A fitted model's guesses for possibly hypothetical materials (not calculations)

Calculations on the rhombohedral Fe₂O₃(01-12) surface (space group R-3c, No. 167) (from the bulk band edges) with ML-r2SCAN meta-GGA yield an ionization energy of 6.13 eV.